- calcium gold platinum nitride Ca2AuPtN (space group P4/mmm, No. 123): ML-r²SCAN lightness (L*) 75